ML estimates for possibly hypothetical materials (not simulated directly)

When bilayer AlTe is calculated with ML-r2SCAN+rVV10 (remark: this method failed a lab check), the work of separation is 0.215 J/m². We ran ML-r2SCAN+rVV10 on bilayer YOCl (remark: this method failed a lab check) and found that its work of separation is 0.266 J/m². We ran ML-r2SCAN+rVV10 on bilayer FeI3 (remark: this method failed a lab check) and found that its work of separation is 0.215 J/m². When bilayer TaRhTe4 is calculated with ML-r2SCAN+rVV10 (remark: this method failed a lab check), the work of separation is 0.356 J/m². When bilayer InBr2 is calculated with ML-r2SCAN+rVV10 (remark: this method failed a lab check), the work of separation is 0.185 J/m². When bilayer CeTe3 is calculated with ML-r2SCAN+rVV10 (remark: this method failed a lab check), the work of separation is 0.369 J/m². We ran ML-r2SCAN+rVV10 on bilayer ScPSe3 (remark: this method failed a lab check) and found that its work of separation is 0.258 J/m². We ran ML-r2SCAN+rVV10 on bilayer NaPH2O2 (remark: this method failed a lab check) and found that its work of separation is 0.175 J/m². When bilayer BaPSe3 is calculated with ML-r2SCAN+rVV10 (remark: this method failed a lab check), the work of separation is 0.252 J/m². When bilayer PbSb2S4 is calculated with ML-r2SCAN+rVV10 (remark: this method failed a lab check), the work of separation is 0.290 J/m². We ran ML-r2SCAN+rVV10 on bilayer TaMn2Te2 (remark: this method failed a lab check) and found that its work of separation is 0.354 J/m². We ran ML-r2SCAN+rVV10 on the As2S3 homobilayer (parent space group 2) (remark: this method failed a lab check) and found that its work of separation is 0.261 J/m². When bilayer PbBi2Te2S2 is calculated with ML-r2SCAN+rVV10 (remark: this method failed a lab check), the work of separation is 0.291 J/m². We ran ML-r2SCAN+rVV10 on bilayer CuAlP2Se6 (remark: this method failed a lab check) and found that its work of separation is 0.270 J/m². When bilayer V2AgS4 is calculated with ML-r2SCAN+rVV10 (remark: this method failed a lab check), the work of separation is 0.438 J/m². When bilayer AgLaAs2Se6 is calculated with ML-r2SCAN+rVV10 (remark: this method failed a lab check), the work of separation is 0.300 J/m². We ran ML-r2SCAN+rVV10 on bilayer HfSiSe (remark: this method failed a lab check) and found that its work of separation is 0.437 J/m². We ran ML-r2SCAN+rVV10 on bilayer La2PBr2 (remark: this method failed a lab check) and found that its work of separation is 0.203 J/m². We ran ML-r2SCAN+rVV10 on bilayer LaGeI (remark: this method failed a lab check) and found that its work of separation is 0.230 J/m². When bilayer CrAgP2Se6 is calculated with ML-r2SCAN+rVV10 (remark: this method failed a lab check), the work of separation is 0.262 J/m². When bilayer AgNH3I is calculated with ML-r2SCAN+rVV10 (remark: this method failed a lab check), the work of separation is 0.303 J/m². We ran ML-r2SCAN+rVV10 on bilayer Cd2PSe2 (remark: this method failed a lab check) and found that its work of separation is 0.310 J/m². We ran ML-r2SCAN+rVV10 on bilayer GeAsSe (remark: this method failed a lab check) and found that its work of separation is 0.272 J/m². We ran ML-r2SCAN+rVV10 on bilayer FeI2 (remark: this method failed a lab check) and found that its work of separation is 0.216 J/m².